At the ML-r²SCAN level, a HfGa3/GaSb (100) Schottky junction shows an interface energy of 1.0 J m-2. At the ML-HSE level, BaGa4O7 (space group P21) shows an estimated Eg of 4.6 eV. At the ML-r2SCAN with HSE06 band edges level, interstitial Li in AgMoO3 (space group C2/m) (remark: further charges may be stable) shows a donor level (+1/0) above Ev of 1.4 eV. According to ML-r²SCAN, SnCaZnAsP (space group Cmc21) has a total (electronic + ionic) dielectric constant of 22.